Estimated by a model fitted to DFT

the WC-type MoP(0001)/orthorhombic BaZnF4(010) interface was studied in ML-predicted r2SCAN+rVV10 (remark: this method failed a lab check: work of separation), where its work of separation W_sep equals 0.86 J/m2.

the orthorhombic Zr2Se(010)/cubic Sc3InN(111) interface was studied in ML-predicted r2SCAN+rVV10, where its work of separation W_sep equals 2.44 J/m2.

the α-B6O(10-11)/hexagonal MgTe(10-10) interface was studied in ML-predicted r2SCAN+rVV10, where its work of separation W_sep equals 1.6 J/m2.

CuPd(110) on Si3N4(0001) (α-silicon nitride structure) was studied in ML-predicted r2SCAN+rVV10 (remark: this method failed its lab check), where its work of separation W_sep equals 1.71 J/m2.

Pm-3m TiIr3(110) on Pm-3m NbO(100) was studied in ML-predicted r2SCAN+rVV10, where its work of separation W_sep equals 4.86 J/m2.

Pbca HfO2(001) on I41/a ZrGeO4(001) was studied in ML-predicted r2SCAN+rVV10, where its work of separation W_sep equals 3.03 J/m2.

Within ML-predicted r2SCAN+rVV10, Ta(110) on a BaWO4(001) substrate (remark: this method failed a lab check: a work of adhesion's change between two substrates) is found to have a work of separation W_sep of 1.68 J/m2.

the B2 HoRh(110)/rhombohedral RbHoSe2(10-14) interface was studied in ML-predicted r2SCAN+rVV10 (remark: this method failed a lab check: work of separation), where its work of separation W_sep equals 1.05 J/m2.

Within ML-predicted r2SCAN+rVV10, the cubic Sr3SnO(100)/fcc Co(111) interface is found to have a work of separation W_sep of 1.98 J/m2.

Cu(001) on a TiB(101) substrate was studied in ML-predicted r2SCAN+rVV10 (remark: this method has passed no lab check, and failed one on pairs that react), where its work of separation W_sep equals 3.2 J/m2.

Within ML-predicted r2SCAN+rVV10, the hexagonal Zr5Si3(10-10)/cubic TiIr3(100) interface is found to have a work of separation W_sep of 5.86 J/m2.

Within ML-predicted r2SCAN+rVV10, the tetragonal Hf3Si2(111)/hexagonal Ni3N(0001) interface is found to have a work of separation W_sep of 4.56 J/m2.

Within ML-predicted r2SCAN+rVV10, I4/m Ti5Te4(110) on Pnma HfSi(001) is found to have a work of separation W_sep of 1.56 J/m2.

Within ML-predicted r2SCAN+rVV10, the cubic YMg(100)/cubic ScAl3(110) interface is found to have a work of separation W_sep of 2.26 J/m2.

Within ML-predicted r2SCAN+rVV10, R-3 NaBiO3(0001) on F-43m AlAs(110) is found to have a work of separation W_sep of 0.76 J/m2.

the orthorhombic BiTi8O7(010)/orthorhombic BaTiO3(100) interface was studied in ML-predicted r2SCAN+rVV10 (remark: this method failed a lab check: work of separation), where its work of separation W_sep equals 1.29 J/m2.